Properties predicted by machine learning for materials that may not exist (not calculations)

Calculations on MgTaN2 in P4/mmm with ML-r2SCAN meta-GGA yield a shear modulus G of 195 GPa. With ML-r²SCAN and HSE06, we obtain for copper manganese tin sulfide in #7 a static dielectric constant κ of 10. With ML-r2SCAN meta-GGA, we obtain for Ti5Sn3 on CdZnTe2(001) a specific interfacial energy of 0.3 J m⁻². Calculations on cubic Ta3Al2C(100) on top of cubic Cu3TaSe4(110) with ML-r²SCAN+rVV10 with HSE06 band edges (remark: this method failed a lab check) yield an electron barrier height of 1.0 eV. With ML-r²SCAN+U, we obtain for MgCoP2O7 in P21/c (remark: without LO-TO splitting) a highest optical phonon frequency at Γ of 1214 cm-1. With ML-r2SCAN meta-GGA, we obtain for HfSn on top of Ga2AsP(001) a specific interfacial energy of 0.3 J m⁻². With ML-r2SCAN meta-GGA, we obtain for Y2V3Co10P7 in #62 a room-temperature resistivity of 148 μΩ-cm. Calculations on amorphous Si71Fe21Ti8 oxide with ML-r2SCAN meta-GGA (remark: a learned potential made the glass) yield an εs of 5.3. With ML-r2SCAN meta-GGA, we obtain for Ga3WO6(BO3) in #173 a static dielectric constant κ of 11. Calculations on amorphous 75ZrO₂-13.1Y₂O₃-11.9Al₂O₃ (mol%) with ML-r²SCAN+rVV10 (remark: a learned potential made the glass) yield a Young's modulus of 136 GPa. Calculations on the (100) face of lead metasilicate in #38 with an ML model of the study of adsorption in HSE06+D4 (starting from r²SCAN's structures) yield an adsorption energy of hydrogen from HSE06 with the D4 dispersion correction of 0.0 eV. Calculations on InAl2Sb3 in #36 with ML-r²SCANh yield an E_form of -0.3 eV per atom. Calculations on amorphous Y87Al13 oxynitride with 32% N with ML-r2SCAN meta-GGA (remark: a learned potential made the glass) yield a formation energy per atom (ΔEf) of -2.7 eV per atom. Calculations on Sr3SeS2 in #71 with ML-r²SCAN+rVV10 yield a predicted bandgap of 2.7 eV. With ML-r2SCAN meta-GGA, we obtain for CdHf2O5 in #63 an isotope-pure κph at T = 300 K, averaged over directions (BTE, r2SCAN) of 7 W/(m K). Calculations on amorphous C67Si33 at 2.861 g/cm³ with ML-r²SCAN+rVV10 (remark: a learned potential made the glass) yield a formation energy per atom (E_form) of 0.5 eV per atom. Calculations on Gd3Sc3Ta12Zn2O41 in P4/mmm with ML-r2SCAN meta-GGA yield an E_form of -3.2 eV per atom. With ML-r2SCAN meta-GGA, we obtain for Ti with Ba in solid solution (450 K) a free energy of grain boundary segregation of -0.7 eV. Calculations on Hf2Pd on top of Ga2AsP(110) with ML-r²SCAN with HSE06 band edges (remark: this method failed a lab check) yield an electron barrier height of 0.9 eV. Calculations on WGe2 on ZnO(000-1) with ML-r2SCAN meta-GGA yield a specific interfacial energy of 1.4 J m⁻². With ML-r2SCAN meta-GGA, we obtain for the NiAu–ZrO2 interface (remark: a learned potential made the glass) an unrelaxed Wad of 1.0 J m⁻². With ML-r2SCAN meta-GGA, we obtain for AlGaNi5Ge in #156 a predicted bandgap of 0.0 eV. With ML-r²SCAN+rVV10, we obtain for amorphous Hf15.7Ta15.1O69.2 (remark: a learned potential made the glass) a formation energy per atom (E_form) of -3.4 eV per atom. With ML-r²SCAN+rVV10, we obtain for SmFeBi2O6 in #41 an E_form of -2.1 eV per atom. With ML-r²SCANh, we obtain for In2GaP3 in #156 a static dielectric constant κ of 12. Calculations on the (10-10) surface of Mn12Ge5 in R32 with ML-RPBE yield a DFT-RPBE CO adsorption energy of -1.6 eV. With an ML model of a learned potential, we obtain for amorphous Si62Mg33Sc5 oxynitride with 33% N a density ρ of 2.8 g/cc. With ML-r2SCAN meta-GGA, we obtain for the (221) face of SrRuH3 in #221 a surface energy per unit area of 1.1 J m⁻². Calculations on orthorhombic Ca2Si(011) deposited on cubic GaAs(110) with ML-r²SCAN+rVV10 with HSE06 band edges yield a VBM of the film relative to the substrate of 0.4 eV. With ML-r2SCAN meta-GGA, we obtain for Fe3Ni2Re4 in #12 a bulk modulus of 269 GPa. Calculations on trigonal La2O3(0001) deposited on tetragonal SnO2(101) with ML-r²SCAN+rVV10 with HSE06 band edges yield a VBM of the film relative to the substrate of 0.6 eV. With ML-r²SCAN+rVV10, we obtain for Au(111) on Ti2N(101) (anti-rutile structure) (remark: this method failed a lab check) an interface separation energy of 3.1 J m⁻².